Properties predicted by machine learning for known or invented materials (not calculations):

1. amorphous Zr53Al41P6: ML-r2SCAN (remark: a learned potential made the glass; the modulus is about 15% above a fully relaxed glass's) Young's modulus 116 GPa
2. a-Hf0.78Ga0.16B0.06Ox: ML-r2SCAN+rVV10 (remark: a learned potential made the glass) Young's modulus 141 GPa
3. amorphous Ti0.57W0.43O2.43: ML-r2SCAN+rVV10 (remark: a learned potential made the glass) Young's modulus 64 GPa
4. amorphous B47Si27Al26 oxynitride with 85% N: ML-r2SCAN+rVV10 (remark: a learned potential made the glass) Young's modulus 189 GPa
5. amorphous Hf76Si13Al11 oxide: ML-r2SCAN+rVV10 (remark: a learned potential made the glass) Young's modulus 139 GPa
6. amorphous Ta62B17Ti21: ML-r2SCAN (remark: a learned potential made the glass; the modulus is about 15% above a fully relaxed glass's) Young's modulus 158 GPa
7. amorphous Hf0.11As0.06P0.08Se0.75: ML-r2SCAN+rVV10 (remark: a learned potential made the glass) Young's modulus 18 GPa
8. amorphous AlHfOxNy (Al:Hf = 76:24, O:N = 84:16): ML-r2SCAN+rVV10 (remark: a learned potential made the glass) Young's modulus 166 GPa
9. amorphous Ta0.66Ga0.15Se0.19: ML-r2SCAN+rVV10 (remark: a learned potential made the glass) Young's modulus 126 GPa
10. amorphous SiLaOxNy (Si:La = 83:17, O:N = 37:63): ML-r2SCAN+rVV10 (remark: a learned potential made the glass) Young's modulus 149 GPa
11. amorphous Fe0.77Ni0.05W0.05B0.13: ML-r2SCAN (remark: a learned potential made the glass; the modulus is about 15% above a fully relaxed glass's) Young's modulus 162 GPa
12. amorphous W0.57H0.43 (2.759 g/cm3): ML-r2SCAN+rVV10 (remark: a learned potential made the glass) Young's modulus 355 GPa